None of the values below was calculated or measured; each is a machine-learned estimate of what the named method would yield. Some random noise has been added.

In ML-HSE06, the pair stabilization energy (energy saved by combining two neutral defects into a neutral complex) associated with silicon containing a single Li atom replacing Si and Hf at a site normally held by Si as nearest neighbours is 2.56 eV.
Turning to Cu(111) bonded to Fe2P-type Pd2Si(10-11) with 9.4 Al atoms per square nanometre in between (remark: not checked against measurements), the ML-r2SCAN work of separation amounts to 2.6 J/m2.
The ML-r2SCAN result for the work of adhesion (energy per area to part the interface into relaxed surfaces, leaving the impurity where the energy is lower) of the RuAl(110)/Hf-ended SrHfO3(101) (orthorhombic perovskite structure) boundary decorated with O at a coverage of 2/3 ML (remark: not checked against measurements) is 1.1 J/m2.
Density functional theory with ML-r2SCAN+rVV10 puts the relaxed work of separation for CoAl(110) on rock salt-type MgO(001) with Cl at 0.60 monolayer coverage trapped beneath the film (remark: this method failed a lab check: a work of adhesion's change between two substrates) at 0.68 J/m².
Estimated pairwise binding energy for SiGe (F-43m) containing substitutional Cr on the Si site and In on the Ge sublattice as nearest neighbours (remark: all defects neutral) (ML-HSE06): 0.27 eV.
Checked the ML-HSE06 binding energy (cost of moving the two defects far apart, all species neutral) for the nearest-neighbour pair of the Ag_i defect and Au substituting for Ge in SiGe, ordered as zinc blende (the real alloy is random) and got about 1.2 eV.
ML-r2SCAN+rVV10 predicts the relaxed separation energy per unit area for ZrO2(101) (tetragonal zirconia structure) coated with Ta(110), with 10.3 atoms/nm² of O at the boundary (remark: this method failed a lab check: a work of adhesion's change between two substrates) to be 1.5 J/m².
Modelling Se on a host lattice site at the TiB/Si(110) interface (remark: an idealized interface) with ML-r2SCAN, one finds that the segregation energy per dopant atom is -2.5 eV.
For the binding energy (energy released when two neutral defects form a neutral pair) for the nearest-neighbour configuration of the Ag_i defect and Ba substituting for Ge in SiGe (F-43m), the ML-HSE06 value is 2.5 eV.
Using ML-HSE06, we find that the total vacancy-dopant binding energy for the vacancy-dopant cluster Ga4V in germanium (remark: all defects neutral) is 2.1 eV.
Using ML-r2SCAN, we find that the dopant segregation energy for substitutional Ga located at the Si(111)/PtIn2 boundary (remark: an idealized interface) is about -1.03 eV.
Based on ML-HSE06, the neutral-pair binding energy for silicon with one O atom in an interstitial position sitting right next to a substitutional Ni atom is estimated at about 0.19 eV.
The entry for a complex of one vacancy and one Te on adjoining lattice sites in Ge (Fd-3m) after capturing interstitial N records the ML-HSE06 interstitial trapping energy (energy before capture minus energy after, neutral charge states throughout) as 3.1 eV.
